Estimates, from a fitted model

If I recall correctly, LiEu4(BAs2)3 has an ML-estimated volume per atom V₀ of 22 Å³.